Here we consider dithallium triselenide, which has an ML-estimated ΔH_f of -0.22 eV/atom.